Estimated by a model fitted to DFT

* 4H-SiC [P63mc], C on Si's site next to interstitial Ni: surrogate HSE06 hybrid DFT E<sub>b</sub> for neutral pair from neutral constituents (energy released on pairing) 1.02 eV
* baddeleyite-type HfO<sub>2</sub>, B<sub>Hf</sub>-N<sub>i</sub> pair: ML-HSE06 hybrid DFT E<sub>b</sub> for B<sub>Hf</sub><sup>-</sup> + N<sub>i</sub><sup>+</sup> → (B<sub>Hf</sub>-N<sub>i</sub>)<sup>0</sup> (energy released on pairing) 2.17 eV